We used a machine-learned model to estimate what the named method would give for every value below; these are not calculations or measurements. Some random noise has been added.

Our ML-estimated hybrid DFT (HSE06) estimate of the complex binding energy (isolated defects minus complex) for neutral defects for a complex of an Y-on-Ti substitution and a Cl-on-O substitution in anatase (titanium dioxide) is 3.6 eV.
Modelling the 1NN complex of a single Au atom replacing Mo with the O-on-Se substitution in ML MoSe2 (remark: all defects neutral) with ML-estimated hybrid DFT (HSE06), one finds that the binding energy is 0.5 eV.
Within the ML-estimated hybrid DFT (HSE06) approximation, the complex binding energy for neutral pair from neutral constituents (positive if bound) for Te on O's site next to interstitial H in monoclinic ZrO2 (P21/c) takes the value -0.05 eV.
In the case of ML WSe2 containing an extra Mn atom on the monolayer and Te at a site normally held by Se as nearest neighbours, the defect-pair binding energy (all species neutral, positive for attraction) from ML-estimated hybrid DFT (HSE06) is about 1.31 eV.
With ML-estimated hybrid DFT (HSE06), the binding energy of the complex (neutral defects, positive means attraction) for the Si-vacancy pair (Si(Ge)–V(Ge)) in α-quartz GeO2 (P3121, no. 152) is 2.04 eV.
This section concerns the Ge-P pair (Ge_{Mg}–P_{Mg}) in magnesia, whose binding energy (positive if they attract) (between neutral defects) in ML-estimated hybrid DFT (HSE06) is 1.7 eV.
Here the E_bind (neutral pair from neutral constituents, > 0 is attractive) for the complex formed by Br incorporated on the O sublattice and In incorporated on the La sublattice in hexagonal La2O3 is given by ML-estimated hybrid DFT (HSE06) as 1.7 eV.
